Calculated results with some random noise added

approximate hybrid DFT (HSE06) predicts that Ta_Hf–Y_Hf in ferroelectric orthorhombic HfO2 has an E(+1/0) - E_VBM of 0 eV.